Calculated results with some random noise added

Q: What does approximate HSE06 give for Ba on Hf's site next to Zr on Hf's site in monoclinic HfO2 (P21/c) (remark: the host may rearrange around Ba_Hf–Zr_Hf(0); the host may rearrange around Ba_Hf(0))?
A: The E_bind for neutral pair from neutral constituents (positive = bound) is 0.14 eV.